Surrogate-model predictions

W, F_W bound to a nearest-neighbour W vacancy, bcc | estimated r2SCAN | rate-limiting migration barrier: 1.6 eV
anatase TiO2, Bi in interstitial configuration in charge state +3 | ML-r2SCAN | energy barrier for diffusion (excluding formation): 1.31 eV
LiTaO3 (R3c), substitutional S on the O sublattice diffusing with a O vacancy in charge state 0, rhombohedral | estimated r2SCAN | rate-limiting migration barrier: 3.44 eV
GaN (P63mc), Nb_Ga–V_Ga pair in charge state -1, wurtzite | ML-estimated HSE06 | hopping barrier for long-range diffusion: 2.7 eV
GeO2, Mn in interstitial configuration in charge state +1, α-quartz | surrogate r2SCAN | energy barrier for diffusion (excluding formation): 0.32 eV
CaF2 (Fm-3m), Zr migration by the interstitial mechanism, fluorite-type, charge +2 | ML-predicted r2SCAN | kinetic barrier to long-range diffusion: 2.19 eV
YOF (R-3m), interstitially diffusing Pd in the +1 charge state, rhombohedral | ML-r2SCAN | migration barrier: 1.65 eV
ZrSiO4 (I41/amd), N migration by the interstitial mechanism, zircon-type, charge -1 | ML-r2SCAN | migration energy: 1.26 eV
zinc-blende ZnS, interstitially diffusing Ge [+4] | ML-r2SCAN | migration barrier: 1.86 eV
HfO2 (P21/c), Ru migration by the interstitial mechanism, monoclinic, charge +2 | estimated r2SCAN | migration energy: 3.8 eV
Si3N4 (P63/m), S migration by the vacancy mechanism, β-phase, on N's site, paired with a vacancy of N, charge 0 | ML-predicted r2SCAN | rate-limiting migration barrier: 5.26 eV
bixbyite Sc2O3, C on O moving with a neighbouring V_O with charge 0 | estimated HSE06 | migration barrier: 2.32 eV